Estimates, from a fitted model

Columns: ML-estimated forbidden gap [eV]; ML-estimated enthalpy of formation ΔH_f [eV/atom]; ML-estimated bulk modulus B [GPa]; ML-estimated temperature of fusion [K]
Te2TlTm, 0.98, -1.12, 33.5, 1500
Ni0.99Pb0.01Br2, 2.86, -0.72, 20.1, 950
Ti0.6Si0.4S2, 1.16, -1.19, 32.9, 1200
BiSbSe6Sr2, 0.95, -1.04, 39.0, 1100
As2Ca2Mg, 1.74, -1.19, 46.6, 1600
CuTi1.3Sn0.7S4, 0.54, -1.01, 62, 1200
Mg2Ge0.9Si0.1Te2S2, 1.78, -0.89, 38.5, 1100
Bi1.1Sb0.9Se3 (space group Pnma), 0.85, -0.27, 35.1, 940